Estimated by a model fitted to DFT

## β-gallia [C2/m, no. 12], (Gaᵢ + V_O) complex
estimated HSE06 results
pairing energy (EF at the CBM, energy cost of separating the pair): 1.13 eV

## monoclinic hafnium dioxide, (Hᵢ + Crᵢ) complex
ML-predicted HSE06 results
remark: shallow levels aren't counted
(−1/−2) level relative to the valence band maximum: 5.32 eV

## hexagonal lanthanum(III) oxide, (Niᵢ + N_O) complex
surrogate HSE06 results
remark: shallow levels aren't counted
(+4/+3) level relative to the valence band maximum: 1.52 eV

## wurtzite beryllia, Cu diffusing interstitially, +2 charge state
ML-estimated r2SCAN results
migration barrier: 0.88 eV

## indium(III) phosphide, (Cᵢ + S_P) complex
ML-predicted HSE06 results
pairing energy ((S_P–Cᵢ)⁺³ from S_P⁺¹ + Cᵢ⁺², energy cost of separating the pair): -0.74 eV

## aluminium nitride, (Ti_Al + Sn_Al) complex
ML-estimated HSE06 results
remark: shallow levels aren't counted
(+1/0) level relative to the valence band maximum: 4.14 eV

## cassiterite (stannic oxide), (Cᵢ + Nb_Sn) complex
estimated HSE06 results
pairing energy (EF at the CBM, energy cost of separating the pair): 0.72 eV

## HfSiO4 [I41/amd], Nb on Si's site next to a vacancy of O
ML-predicted HSE06 results
remark: shallow levels aren't counted
(−1/−2) level relative to the valence band maximum: 6.12 eV

## 4H-SiC [P63mc], Cd on C's site next to interstitial Mn
estimated HSE06 results
remark: shallow levels aren't counted
(+2/+1) level's depth below the conduction band minimum: 2.41 eV

## rhombohedral LaAlO3 [R-3c], Y on Al's site next to a vacancy of O
surrogate HSE06 results
remark: shallow levels aren't counted
(+2/+1) level relative to the valence band maximum: 3.47 eV

## diamond-cubic Ge [Fd-3m], Ru on Ge's site next to Sr on Ge's site
ML-predicted HSE06 results
pairing energy ((Ru_Ge–Sr_Ge)⁰ from Ru_Ge⁺¹ + Sr_Ge⁻¹, energy cost of separating the pair): 1.64 eV

## gallium(III) phosphide, (Se_P + Ga_P) complex
surrogate HSE06 results
remark: shallow levels aren't counted
(+2/+1) level relative to the valence band maximum: 0.04 eV